* Mn [P6/mmm], aluminum dissolved at low concentration: ML-r2SCAN heat of solution with respect to the pure elemental solute -0.7 eV
* β-W, nickel dissolved at low concentration: ML-r2SCAN heat of solution with respect to the pure elemental solute 0.7 eV
* Sc [P6$_3$/mmc], platinum dissolved at low concentration: ML-r2SCAN heat of solution with respect to the pure elemental solute -2.0 eV
* Zr [P6$_3$/mmc], silicon dissolved at low concentration: ML-r2SCAN heat of solution with respect to the pure elemental solute -1.0 eV
* bcc Ta, rhodium dissolved at low concentration: ML-r2SCAN heat of solution with respect to the pure elemental solute -1.5 eV
* Os [P4$_1$32], tungsten dissolved at low concentration: ML-r2SCAN heat of solution with respect to the pure elemental solute -0.2 eV
* Pt [Fm-3m], dilute W solute: ML-r2SCAN heat of solution with respect to the pure elemental solute -1.9 eV
* Y [Fd-3m], dilute Ta solute: ML-r2SCAN heat of solution with respect to the pure elemental solute 1.4 eV
* Al [Fm$\bar{3}$m], silver dissolved at low concentration: ML-r2SCAN heat of solution with respect to the pure elemental solute 0.2 eV
* Hf [P6$_3$/mmc], bismuth dissolved at low concentration: ML-r2SCAN heat of solution with respect to the pure elemental solute -0.2 eV
* fcc Pd, manganese dissolved at low concentration: ML-r2SCAN heat of solution with respect to the pure elemental solute -1.6 eV
* Re [P6$_3$/mmc], nickel dissolved at low concentration: ML-r2SCAN heat of solution with respect to the pure elemental solute 0.2 eV
* Cr [I$\bar{4}$3m], molybdenum dissolved at low concentration: ML-r2SCAN heat of solution with respect to the pure elemental solute 0.4 eV
* body-centered cubic Mo, germanium dissolved at low concentration: ML-r2SCAN heat of solution with respect to the pure elemental solute 0.0 eV
* body-centered tetragonal In, tin dissolved at low concentration: ML-r2SCAN heat of solution with respect to the pure elemental solute 0.4 eV
* Ti [P6$_3$/mmc], molybdenum dissolved at low concentration: ML-r2SCAN heat of solution with respect to the pure elemental solute 0.6 eV
* Mg [I4/mmm], copper dissolved at low concentration: ML-r2SCAN heat of solution with respect to the pure elemental solute 0.3 eV
* Fe [Im$\bar{3}$m], yttrium dissolved at low concentration: ML-r2SCAN heat of solution with respect to the pure elemental solute 2.4 eV
* Nb [Im-3m], dilute Sn solute: ML-r2SCAN heat of solution with respect to the pure elemental solute -0.8 eV